Estimated by a model fitted to DFT

compound, space group, case, theory, result
BeO, P63mc, "Ge on the Be site paired with a Be vacancy in the 0 charge state, wurtzite", ML-estimated r2SCAN, migration barrier 2.34 eV
bixbyite Y2O3, -, As on O moving with a neighbouring V_O in the +1 charge state, surrogate r2SCAN, migration barrier 2.28 eV
rutile TiO2, -, "interstitial Zr, q = +2", estimated HSE06, migration enthalpy 1.71 eV
Ir, Fm-3m, "He interstitial, fcc", ML-r2SCAN, migration barrier 0.36 eV
ZrO2, -, "mobile interstitial N with charge +1, monoclinic", ML-HSE06, activation energy for migration 2.48 eV
Al2O3, -, "Fe atom at an interstitial site with charge 0, θ-phase", ML-predicted HSE06, migration barrier 0.16 eV
SiC, P63mc, "vacancy-assisted Mn on C sites (with V_C) with charge 0, 4H", ML-r2SCAN, energy barrier for diffusion (excluding formation) 4.43 eV
CoSi2, -, "vacancy-mediated Zn_Si (V_Si partner), fluorite-type", ML-estimated r2SCAN, migration barrier 1.84 eV
ZnSe, -, "Ti(i) carrying total charge 0, zinc-blende", ML-estimated r2SCAN, hopping barrier for long-range diffusion 1.13 eV
C, -, "interstitial Mn atoms in the +3 charge state, diamond-cubic", estimated r2SCAN, migration barrier 2.39 eV
YF3, Pnma, "migration of interstitial As, orthorhombic, charge +1", ML-r2SCAN, energy barrier for diffusion (excluding formation) 1.02 eV
zinc-blende GaAs, -, interstitial C with charge -1, ML-estimated HSE06, migration barrier 0.97 eV
GaSb, F-43m, "I in interstitial configuration, q = +1, zinc-blende", ML-estimated r2SCAN, activation energy for migration 1.17 eV
SiO2, P3221, "diffusing Ga interstitials in charge state -1, α-quartz", ML-predicted r2SCAN, rate-limiting migration barrier 0.69 eV
Ga2O3, C2/m, "H migration by the interstitial mechanism, β-phase, charge -1", surrogate HSE06, migration barrier 0.96 eV
AlAs, F-43m, "N(i) in charge state +2, zinc-blende", ML-predicted r2SCAN, migration barrier 1.58 eV
YOF, R-3m, "Be in interstitial configuration carrying total charge +2, rhombohedral", ML-predicted r2SCAN, migration barrier 0.98 eV
NiSi, -, "Ni-site Ag with an adjacent Ni vacancy, orthorhombic", estimated r2SCAN, activation energy for migration 2.45 eV
Si, -, "+1 state of substitutional Cd on the Si sublattice diffusing with a Si vacancy, diamond-cubic", ML-estimated r2SCAN, migration barrier 1.48 eV
SnO, P4/nmm, "Lu interstitial in charge state +3, tetragonal", ML-r2SCAN, long-range migration barrier 1.1 eV
HfO2, Pca21, "Au migration by the interstitial mechanism, polar orthorhombic, charge +1", ML-predicted HSE06, long-range migration barrier 1.27 eV
ZrSiO4, I41/amd, "migration of interstitial tantalum, zircon-type, charge +5", ML-r2SCAN, migration energy 1.57 eV
Y3Al5O12, Ia-3d, "interstitial I diffusion, garnet, charge +3", ML-predicted r2SCAN, migration energy 1.45 eV
Ge, Fd-3m, "Ni migration by the interstitial mechanism, diamond-cubic, charge +1", ML-estimated r2SCAN, kinetic barrier to long-range diffusion 0.14 eV